Estimates, from a fitted model

Each compound, then its ML-estimated coefficient of linear thermal expansion [10⁻⁶/K]
TiGa₂O₅ 10.2
Ta₄Ca₃Si₃O₁₉ 6.1
pyrochlore Zr₂Y₂O₇ 9.1
TiRu2B 7.3
LiIn₀.₉₅Tm₀.₀₅Se₂ 10.3
Ni0.19Ti0.81Ag0.94O2 9.9
ZnAl₂ 20.2
Mg₂NO₄OH 17.5